Properties predicted by machine learning

Calculations on monoclinic YRh11Ga [C2/m, #12] with ML-r2SCAN yield a SOC-corrected cohesive energy of 5.3 eV atom⁻¹. Calculations on tetragonal Ca6Cu9NiHgGe3Au12 [P-4m2, #115] with ML-r2SCAN yield a SOC-corrected cohesive energy of 3.7 eV atom⁻¹. With ML-r2SCAN, we obtain for rhombohedral Ca3Y6Mg8Bi2Au20 [R-3m, #166] a SOC-corrected cohesive energy of 3.8 eV atom⁻¹. With ML-r2SCAN+rVV10, we obtain for monoclinic SnH2F2 [P21, #4] a SOC-corrected cohesive energy of 3.4 eV atom⁻¹.